Estimates for ideal, clean interfaces

Fm$\bar{3}$m Co(110) on a Pm$\bar{3}$n Cr$_3$Si(110) substrate by estimated r²SCAN+rVV10 => work of separation 6 J m-2
I4/mcm Zr2Ni(101) on P63/mmc Re(10-11) by estimated r²SCAN+rVV10 => work of separation 5 J m-2
P6/mmm SrAg$_5$(10$\bar{1}$0) on an I$\bar{4}$2d CuInSe$_2$(101) substrate by estimated r²SCAN+rVV10 (remark: this method failed a lab check: work of separation) => work of separation 1.6 J m-2
Fm$\bar{3}$m MgO(100) on a Pnnm OsAs$_2$(101) substrate by estimated r²SCAN+rVV10 => work of separation 0.7 J m-2